Machine-learning estimates for real and hypothetical materials (not calculations)

compound	space group	method	remark	result
La2O3(0001) (A-type sesquioxide structure) with a V(110) overlayer	-	ML-r2SCAN+rVV10	this method failed a lab check	work of separation 2.0 J/m²
CsRbIrPd5As2	P3m1	ML-DFT-r2SCAN	-	formation energy -0.3 eV per atom